1. Ge1 N4 Si2(10-10) surface (space group No. 148): ML-r2SCAN meta-GGA IP 5.59 eV
2. B-terminated W2B (001) (CuAl2 structure) covered by Ir (001): ML-r2SCAN+rVV10 (remark: this method failed a lab check) ideal work of separation 5.54 J/m2
3. Y2NiMnO6 (space group P21/c): ML-r2SCAN+U estimated VBM–CBM gap 2.11 eV
4. Co1 Ga1 La3 S7 (space group No. 1): ML-r2SCAN meta-GGA formation energy -1.82 eV/atom
5. N1 O1 Pa1 (space group No. 14): ML-r2SCAN, quasi-harmonic to first order r2SCAN-calculated average linear thermal expansivity at T = 300 K 6.6 ×10⁻⁶ K⁻¹
6. Ca5 Cd1 Ge2 Si1 (space group No. 127): ML-r2SCAN, from the Fermi surface mean plasma frequency 2.06 eV
7. Fe5 La2 Mg3 Zn19 (space group No. 123): ML-r2SCAN meta-GGA modulus of elasticity in shear 42.5 GPa
8. AlAs0.8125P0.1875/In0.4375Al0.5625As0.4375P0.5625 on In0.625Ga0.375As(001): ML-HSE06+SOC (remark: this method failed a lab check) Ev(first layer) - Ev(second layer) 0.02 eV
9. SnSe (100) (Pnma)/rhombohedral KErS2 (10-14): ML-r2SCAN+rVV10 (remark: this method failed a lab check) ideal work of separation 0.46 J/m2
10. Au3 Sr1(210) surface (space group No. 221): ML-r2SCAN meta-GGA E_surf 0.52 J/m2
11. Pnma TaVO5(101) on P42/mnm SnO2(101), fit 2: ML-r2SCAN+rVV10 (remark: this method failed a lab check) ideal work of separation 1.18 J/m2
12. Ag3 Al8 Cs1 Cu4 Te16 (space group No. 82), temperature: 300: ML-r2SCAN meta-GGA direction-averaged phonon thermal conductivity of the isotopically pure crystal at 300 K from the Boltzmann transport equation with r2SCAN 1.25 W m-1 K-1